Estimated by a model fitted to DFT

When Im-3m Mo(110) on P-421c Pd4S(100) is calculated with surrogate r2SCAN+rVV10, the work of separation W$_{sep}$ is 4.57 J m-2.